Estimates from a network trained on simulations (not first-principles results)

Compound	Symmetry	Theory	m<sub>e</sub>* [m0]
Mg<sub>9</sub>Mn<sub>3</sub>Sb<sub>4</sub>Se<sub>18</sub>	C2/c	ML-r2SCAN, without spin-orbit coupling, over all directions	0.63
Ag2CrF8	P21/c	ML-r2SCAN meta-GGA	5.0
Li<sub>4</sub>Ca<sub>3</sub>Ge<sub>2</sub>N<sub>6</sub>	C2/m	ML-r2SCAN+rVV10	0.50
Ba<sub>2</sub>Y<sub>2</sub>V<sub>3</sub>HO<sub>12</sub>	P2<sub>1</sub>	ML-r2SCAN+U	12.6
C<sub>13</sub>H<sub>17</sub>BrClNO<sub>2</sub>	P2<sub>1</sub>	ML-r2SCAN+rVV10	6.8
Tb2O(TeO3)2	P42/ncm	ML-r2SCAN meta-GGA	1.09
Sr<sub>2</sub>Mg<sub>3</sub>GeSb<sub>2</sub>PbCl<sub>8</sub>	P-1	ML-r2SCAN+rVV10	0.42
Ca7Nb2Co3Sb2O20	P-1	ML-r2SCAN meta-GGA	3.0
PtRbP<sub>2</sub>O<sub>6</sub>	C2/c	ML-r2SCAN+rVV10	9.7
Li<sub>4</sub>AsH	Cmc2<sub>1</sub>	ML-r2SCAN+rVV10	0.47
NaMgB<sub>13</sub>C	Ima2	ML-r2SCAN meta-GGA	0.52
TeH7C5Se3Br3	P21	ML-r2SCAN+rVV10	1.90
FrBiSF<sub>2</sub>	Pbam	ML-r2SCAN meta-GGA	0.47
PrTmO<sub>3</sub>	Pnma	ML-r2SCAN meta-GGA	1.85
PaOSBr	R3m	ML-r2SCAN+rVV10	9.5
Mn<sub>10</sub>H<sub>12</sub>O<sub>2</sub>S<sub>4</sub>W	P-1	ML-r2SCAN+rVV10	3.7
Li<sub>2</sub>Y<sub>4</sub>USi<sub>4</sub>O<sub>18</sub>	Pnma	ML-r2SCAN meta-GGA	36
Se<sub>6</sub>H<sub>8</sub>N<sub>6</sub>	C2	ML-r2SCAN+rVV10	1.26
Sn<sub>11</sub>H<sub>11</sub>ClO<sub>3</sub>	C222<sub>1</sub>	ML-r2SCAN+rVV10	0.53
Sr(H<sub>2</sub>TaO<sub>4</sub>)<sub>2</sub>	P1	ML-r2SCAN+rVV10	1.97
RbSnBi	I-42d	ML-r2SCAN meta-GGA	0.30
Fr<sub>2</sub>Li<sub>2</sub>P<sub>2</sub>S<sub>6</sub>	C2/m	ML-r2SCAN+rVV10	0.62
Cu(VO)2(PO4)2	P21/c	ML-r2SCAN+U	7.9
CuS<sub>2</sub>O<sub>6</sub>F<sub>2</sub>	P-1	ML-r2SCAN+U	29
NaFeTi<sub>3</sub>O<sub>8</sub>	R-3c	ML-r2SCAN+U	9.8
K<sub>2</sub>HgBr<sub>4</sub>	Pbam	ML-r2SCAN+rVV10	0.51
LiBeP	Pnma	ML-r2SCAN, over all directions	0.45
Y6AgSi2S14	P1	ML-r2SCAN meta-GGA	7.1
Ga<sub>3</sub>Sn<sub>4</sub>Sb<sub>3</sub>Te<sub>6</sub>Se<sub>10</sub>	P1	ML-r2SCAN+rVV10	0.51
Y2Mo2O7	Pnnm	ML-r2SCAN+U	2.06
CoSnTaO<sub>6</sub>	P-31c	ML-r2SCAN+U	1.96
Al<sub>2</sub>GaSn<sub>3</sub>As<sub>3</sub>O<sub>18</sub>	P321	ML-r2SCAN+rVV10	0.31